Surrogate-model predictions

ML-HSE06 predicts that a nearest-neighbor pair of Zr on the Hf site and Na substituting for Hf in monoclinic HfO2 (remark: shallow levels aren't counted) has a position of the +1/0 level above the VBM of 0.63 eV.